Predictions of a model fitted to DFT for known or invented materials (not first-principles results):

Calculations on LaOsZrH2(10-12) surface (space group P6_3/mmc) with ML-DFT (PBEsol) yield a surface energy of 1.3 J/m2.
With ML-r2SCAN meta-GGA, we obtain for a Tl3Cr gate electrode on amorphous SiO2 (remark: a learned potential made the glass; this method failed a lab check) an effective work function of 3.7 eV.
With ML-r2SCAN+rVV10, we obtain for amorphous Al0.67Hf0.24Si0.09O0.867N0.532 (remark: a learned potential made the glass) a formation energy of -2.5 eV/atom.
Calculations on amorphous 68La2O3-32Nb2O5 (mol%) with ML-r2SCAN+rVV10 (remark: a learned potential made the glass) yield a Young's modulus of 79 GPa.
Calculations on amorphous Si0.37Y0.35Sc0.28O1.084N0.401 with ML-r2SCAN meta-GGA (remark: a learned potential made the glass) yield an estimated gap with tail states of 3.3 eV.
Calculations on Ca2Pt5Bi3(101) surface (space group Ibam) with ML-r2SCAN meta-GGA yield a work function of 4.0 eV.
Calculations on the Cd0.0625Mg0.9375S0.125Te0.875/Hg0.625Mg0.375Te heterojunction on CdTe(001) with ML-HSE06+SOC (remark: this method failed a lab check) yield a hole barrier from the first layer into the second of -0.6 eV.
With ML-r2SCAN meta-GGA, we obtain for a V2AlC/Si (100) stack, with As segregation an interface energy of 0.8 J/m².
Calculations on GeBeTeS (space group R3m) with ML-r2SCAN meta-GGA yield a shear modulus of 24 GPa.
Calculations on Cs3AsTe3 (space group P2_13) with ML-r2SCAN+rVV10 yield a bulk modulus of 11 GPa.
With ML-HSE06+SOC, we obtain for the In0.25Ga0.75As0.625Sb0.375/In0.3125Al0.6875As0.625Sb0.375 heterojunction on InP(001) (remark: this method failed a lab check) an electron barrier from the first layer into the second of 0.6 eV.
Calculations on the Zn_Cu + Cu_Zn antisite pair in TmCuZnAs2 (space group P3m1) (charge: 0) with ML-r2SCAN+rVV10 yield an energy to exchange two nearby atoms of 0.4 eV.
With ML-r2SCAN meta-GGA, we obtain for YIrO4 (space group P21/c) (remark: without LO-TO splitting) a top optical phonon of 729 cm-1.
With ML-r2SCAN meta-GGA, we obtain for Mg3AlSn2 (space group Cmmm) an energy of formation of 0.0 eV/atom.
With ML-HSE06 hybrid DFT, we obtain for Ra7Sr25O32 (space group Pm-3m) an estimated band gap of 3.9 eV.
With ML-r2SCAN meta-GGA, we obtain for the (02-21) surface of Cd2ScPaO6 (space group R3) an ionization energy of 5.8 eV.